Rough figures, taken from calculations and perturbed at random.

For the Si(111)–Hf5Si3 interface, with Sb segregation (remark: this method failed its lab check), the approximate r2SCAN with HSE06 band edges hole barrier height is 0.46 eV.
Checked the approximate r2SCAN with HSE06 band edges hole barrier height for the ZnO(10-10)–HfIr3 interface (remark: this method failed its lab check) and got 3.06 eV.
Using approximate r2SCAN with HSE06 band edges, we find that the hole barrier height for CuNi on a HfO2 substrate (remark: a learned potential made the glass; doubtful) is about 3.4 eV.
Method: approximate r2SCAN+rVV10 with HSE06 band edges; property: hole barrier height; structure: single-layer ZrS3 in contact with NbN(100) (remark: the sheet didn't stay whole; this method failed a lab check: a barrier's change between two contacts, against spectra); value: about 1.78 eV.
In the case of monolayer WS2 on Pb(100) (remark: this method failed a lab check: a barrier's change between two contacts, against spectra), the hole barrier height from approximate r2SCAN+rVV10 with HSE06 band edges is about 1.77 eV.
For the hole barrier height for crystalline TiW on amorphous ZrO2 with 4.5 O/nm² between them (remark: a learned potential made the glass; doubtful), the approximate r2SCAN with HSE06 band edges value is about 4.31 eV.
Note that the approximate r2SCAN with hybrid band edges Ev(GaN) - Ev(Zr0.9La0.1O1.67N0.19) for amorphous Zr0.9La0.1O1.67N0.19 on GaN (remark: a learned potential made the glass) is about 0.90 eV.
If you need the hole barrier height for the SiGe(110)–YAu interface (remark: this method failed its lab check), approximate r2SCAN with HSE06 band edges gives about 0.4 eV.
